Surrogate-model predictions

corundum Al₂O₃ in R-3c, Taᵢ migration, 3+ charge state by ML-predicted r²SCAN → migration barrier 3.45 eV